Learned estimates of DFT results for possibly hypothetical materials (not first-principles results):

We ran ML-r²SCAN on the La-Ir-Au-Ni compound La2IrAuNi4 (space group Amm2, no. 38) and found that its intraband plasma frequency is 2.5 eV. We ran ML-r2SCAN+rVV10 on Au(111) on a GaP(110) substrate (remark: this method failed a lab check) and found that its ideal work of separation is 1.3 J m⁻². When thallium diffusion via vacancies in Tl (thallium) (space group Fd-3m, no. 227) (path: the easiest) is calculated with ML-r2SCAN on a learned potential's paths, the diffusion energy barrier is 0.1 eV. When interstitial Se in ZnGeP2 (space group I-42d) is calculated with an ML model of the study of a defect (r2SCAN, against HSE06's band edges) (remark: further charges may be stable), the energy of formation of the defect with the Fermi energy at the gap centre, in the growth limit that favours it is 3.6 eV. We ran ML-HSE06 on Ba2Ca2SiGeO8 (space group Pca21, no. 29) and found that its estimated E_gap is 5.9 eV. When Pt and Nb on each other's sites in Nb5Pd4Pt (space group P4/mmm) (charge: 0) is calculated with ML-r²SCAN, the swap energy ΔE_swap for two nearby atoms is 0.8 eV. We ran ML-HSE06+SOC on the AlxGa1−xSb (x = 0.6875)/InxAl1−xAs (x = 0.5625) interface on a (001) InAs substrate (remark: this method failed a lab check) and found that its valence band offset of Al0.6875Ga0.3125Sb with respect to In0.5625Al0.4375As is 0.5 eV. We ran ML-r2SCAN+rVV10 on a-(ZrO2)0.49(HfO2)0.41(TiO2)0.1 (remark: a learned potential made the glass) and found that its dens. is 7.0 g/cm³.